Neural-network predictions (not simulated directly):

- orthorhombic CaMo [Pmma], Mo–Ca antisite pair, charge: 0: ML-r2SCAN energy to exchange two nearby atoms 3.00 eV
- InAlP2 (001) covered by Ni3Al: ML-r2SCAN interface energy 0.67 J/m²
- amorphous Hf53B26Mo14Al7 oxide: ML-r²SCAN+rVV10 (remark: a learned potential made the glass) formation energy -3.17 eV/atom
- tetragonal Zr5GaNb4 [P4/mmm]: ML-r2SCAN formation energy -0.08 eV per atom
- orthorhombic Ga2SrSe2S2 [F222]: ML-r²SCAN+rVV10 formation energy -1.28 eV per atom
- orthorhombic VInBa4O8 [Cmmm]: ML-r2SCAN electronic permittivity 4.66
- tetragonal AuSn3(112) slab [P-4m2]: ML-r²SCAN+rVV10 surface energy 0.63 J/m²
- trigonal InBa2LiTe3 [P3m1]: ML-r2SCAN electronic permittivity by r2SCAN 6.53
- hexagonal MoBeC2 [P63mc]: an ML model of an optimally tuned hybrid with spin-orbit coupling predicted band gap 0.62 eV
- monoclinic AgBeCsBrCl3 [P21/m]: ML-r²SCAN+rVV10 hole mass 2.82 m_e
- monoclinic Ba2AsF7 [P21/c]: ML-HSE06 electronic permittivity 2.43
- Fe2SiO4 [Fd-3m], (100) surface: ML-r2SCAN adsorption energy of H by r2SCAN -0.47 eV
- P42/mnm Bi2MgO6(110) on R3m Sb2TeSe2(0001): ML-r²SCAN+rVV10 (remark: this method failed a lab check) work of separation 1.00 J/m²
- trigonal ReWCaCsO8 [P3m1]: ML-r²SCANh electronic permittivity 2.67
- rhombohedral GaMg3Ca4 [R-3m]: ML-r2SCAN bulk modulus 29.6 GPa
- monoclinic Ni26Zr3Y3B4(010) slab [P2/c]: ML-RPBE adsorption energy of H by RPBE -0.74 eV
- rhombohedral VPaGe2 [R-3m], neutral germanium vacancy (Vac_Ge), Ge-rich: ML-r2SCAN formation energy 2.31 eV
- (TiO2)0.942(Bi2O3)0.058 glass: ML-r²SCAN+rVV10 (remark: a learned potential made the glass) formation energy -3.12 eV/atom
- rhombohedral HfY3Na3S8 [R-3m]: ML-r2SCAN hole mass 1.06 m_e
- CdSe (0001) covered by VPd3: ML-r2SCAN interface energy 0.65 J/m²
- Sr0.5Pb0.5TiO3/K0.5Na0.5TaO3 on KTaO3(001): an ML model of a dielectric-dependent hybrid + spin-orbit coupling (remark: this method failed a lab check) hole barrier from the first layer into the second 1.06 eV
- body-centered cubic W, dilute-limit Zr incorporation: ML-r2SCAN heat of solution from its element 0.12 eV
- orthorhombic Nb6AgGe [Cmmm]: ML-r2SCAN shear modulus 53 GPa
- TaB2 (10-11)/BeSe (110): ML-r²SCAN+rVV10 with HSE06 band edges (remark: this method failed a lab check) electron barrier 1.44 eV